{"formula": "amorphous 60.8Al2O3–33.3SiO2–5.8Sc2O3 (mol%)", "xc": "ML-r²SCAN", "remark": "a learned potential made the glass", "formation energy [eV atom⁻¹]": -3.12}
{"formula": "TmTl (110)/Mg4Nb2O9 (0001)", "xc": "ML-r2SCAN+rVV10 with HSE06 band edges", "remark": "this method failed a lab check; 4f levels left out", "Schottky barrier to the conduction band [eV]": 0.46}
{"formula": "PbCu12Zn6Ge5S24", "sg": "C2", "xc": "ML-r²SCAN", "r2SCAN high-frequency relative permittivity": 9.1}
{"formula": "strontium orthogermanate", "sg": "P21/c", "case": "N replacing O (N_O)", "xc": "ML-HSE", "remark": "further charges may be stable", "(0/1-) defect level above the top of the valence band [eV]": 2.81}
{"formula": "zinc metaphosphate", "sg": "P321", "xc": "ML-r2SCAN+rVV10", "modulus of rigidity [GPa]": 77}
{"formula": "P-3m1 SrZn2As2(0001) on Pnma CaZrO3(010)", "xc": "ML-r2SCAN+rVV10", "remark": "this method failed a lab check", "work of separation (WoS) [J/m^2]": 1.08}
{"formula": "largely disordered Mo3La/a-SiO2 interface", "xc": "ML-r²SCAN", "remark": "a learned potential made the glass", "work of separation with slabs frozen at the interface geometry [J/m^2]": 2.79}
{"formula": "Ta (100)–1L-MoSi2N4 interface", "xc": "ML-r2SCAN+rVV10 with HSE06 band edges", "remark": "this method failed a lab check", "Schottky barrier to the conduction band [eV]": -0.03}
{"formula": "Si0.78125Ge0.21875/Si on Ge(001)", "xc": "ML-HSE06+SOC", "remark": "this method failed a lab check", "valence band lineup (Si0.78125Ge0.21875 measured from Si) [eV]": 0.10}
{"formula": "amorphous 87.6HfO2–12.4Ta2O5 (mol%)", "xc": "ML-r²SCAN", "remark": "a learned potential made the glass", "total dielectric constant (electronic + ionic)": 19.3}
{"formula": "CdS0.9375Te0.0625/GaP0.1875Sb0.8125 on Zn0.1875Cd0.8125Se(001)", "xc": "ML-HSE06+SOC", "remark": "this method failed a lab check", "valence band lineup (CdS0.9375Te0.0625 measured from GaP0.1875Sb0.8125) [eV]": -1.56}
{"formula": "amorphous Se30Ge13S45Te12", "xc": "ML-r2SCAN+D3", "remark": "a learned potential made the glass", "formation energy [eV atom⁻¹]": -0.04}
{"formula": "V2Hg(BO3)2", "sg": "Aea2", "xc": "ML-r2SCAN0", "static dielectric constant κ": 7.8}
{"formula": "(NO2)ClO4", "sg": "C2/c", "xc": "ML-r2SCAN+rVV10", "mh* [m_0]": 13.3}
{"formula": "ordered PbZr0.8Ti0.2O3", "sg": "Cm", "case": "Te replacing O (Te_O)", "xc": "ML-r2SCAN with HSE06 band edges", "remark": "further charges may be stable", "(0/1-) defect level above the top of the valence band [eV]": 3.11}
{"formula": "In0.6875Ga0.3125P/In0.3125Al0.6875P on GaAs(110)", "xc": "ML-HSE06+SOC", "remark": "this method failed a lab check", "conduction band lineup (In0.3125Al0.6875P measured from In0.6875Ga0.3125P) [eV]": 0.06}
{"formula": "R-3m MoB2(01-12) on Fm-3m HfO2(111)", "xc": "ML-r2SCAN+rVV10", "remark": "this method failed a lab check", "work of separation (WoS) [J/m^2]": 1.76}
{"formula": "NiCuBi", "sg": "P4/nmm", "case": "(102) surface", "xc": "ML-r²SCAN", "E_vac − EF [eV]": 4.27}
{"formula": "NiPd3Sb2", "sg": "Cmc21", "xc": "ML-r²SCAN", "plasma frequency [eV]": 3.05}
{"formula": "MgGaAlSe4", "sg": "R-3m", "xc": "ML-r²SCAN", "remark": "without LO-TO splitting", "maximum zone-center phonon frequency (no LO-TO splitting) [cm^-1]": 418}
{"formula": "Li2TiVO4", "sg": "P2/m", "xc": "ML-r2SCAN+U", "ΔEf [eV atom⁻¹]": -2.68}
{"formula": "amorphous Ge20As26S35Sb19", "xc": "ML-r2SCAN+D3", "remark": "a learned potential made the glass", "formation energy [eV atom⁻¹]": -0.07}
{"formula": "Ca2NbGa(111) slab", "sg": "P4bm", "xc": "ML-RPBE", "RPBE adsorption energy of OH [eV]": -2.11}
{"formula": "C12H19O4P", "sg": "P21", "case": "O-site vacancy (V_O), at the chemical potential limit most favorable to the defect", "xc": "ML-r2SCAN with HSE06 band edges", "remark": "further charges may be stable", "defect formation energy at mid-gap [eV]": 0.81}
{"formula": "CsK3MgCd2Br9Cl", "sg": "R3m", "xc": "ML-HSE", "predicted energy band gap [eV]": 3.67}
{"formula": "amorphous Ta12Se63Te25", "xc": "ML-r2SCAN+D3", "remark": "a learned potential made the glass", "formation energy [eV atom⁻¹]": -0.16}
{"formula": "amorphous Sb10Ge9Se74S7", "xc": "ML-HSE", "remark": "a learned potential made the glass", "predicted gap without tail states [eV]": 2.01}
{"formula": "PtSi (101)/MgS (100) junction", "xc": "ML-r2SCAN+rVV10", "remark": "this method failed a lab check", "work of separation (WoS) [J/m^2]": 0.79}
{"formula": "Nb2Pd2Au(010) slab", "sg": "Cmcm", "xc": "ML-r²SCAN", "E_surf [J/m^2]": 1.64}
{"formula": "Fe3Si", "sg": "P63/mmc", "case": "Fe and Si on each other's sites, charge: 0", "xc": "ML-r²SCAN", "formation energy of a pair of neighbouring anti-site defects [eV]": 1.10}
{"formula": "K2AsH(110) slab", "sg": "Cmcm", "case": "from the bulk band edges", "xc": "ML-HSE", "ionisation energy [eV]": 3.00}
{"formula": "cubic pyrochlore terbium pyrogermanate", "xc": "ML-HSE", "remark": "without LO-TO splitting", "maximum zone-center phonon frequency (no LO-TO splitting) [cm^-1]": 769}